# Values estimated by a neural network for possibly hypothetical materials (not first-principles results)

Calculations on NaP2I7 in P-1 with ML-r²SCAN+rVV10 yield a predicted band gap with spin-orbit coupling of 1.87 eV.